compound, space group, theory, E_f [eV per atom]
niobium hafnium carbide (Nb3HfC2), "P63/mmc, no. 194", ML-r2SCAN meta-GGA, -0.6
palladium copper germanide (Pd4CuGe), "Pmc21, no. 26", ML-r2SCAN meta-GGA, -0.3
rubidium neptunium oxide (Rb5NpO5), "C2/m, no. 12", ML-r2SCAN meta-GGA, -2.1
TlWOCl4, "C2, no. 5", ML-r²SCAN+U, -1.3
Ba5Sn2Bi5 intermetallic, "C2/m, no. 12", ML-r²SCAN+rVV10, -0.9
ZrGeSe3S, Cmc21, ML-r²SCAN+rVV10, -1.0
calcium indium chloride (Ca3In2Cl8), "C2/m, no. 12", ML-r²SCAN+rVV10, -2.2
Sc6Al2ON, "Fm-3m, no. 225", ML-r2SCAN meta-GGA, -1.4
Ba6Pd2AgAu intermetallic, "R3, no. 146", ML-r2SCAN meta-GGA, -0.4
Bi2Si3O9, "P63/m, no. 176", ML-HSEsol, -2.4
nickel indium oxide (Ni2In2O5), "C2/c, no. 15", ML-r²SCAN+U, -1.5
LaAgCo2 intermetallic, "Amm2, no. 38", ML-r2SCAN meta-GGA, 0.0